Surrogate-model predictions

Compound  Symmetry  Case  Functional  E_bind (Cl_Si^× + C_i^× → (Cl_Si–C_i)^×, positive if bound) [eV]
diamond cubic Si  Fd-3m  Cl on Si's site next to interstitial C  surrogate HSE06  2.83